# Values estimated by a neural network for real and hypothetical materials (not first-principles results)

Crystal	Space group	Functional	Shear modulus of elasticity [GPa]
La10Sb3As2Au5N20	#2	ML-r2SCAN meta-GGA	43.1
SrLaPd4Ge2	#187	ML-r2SCAN meta-GGA	29.1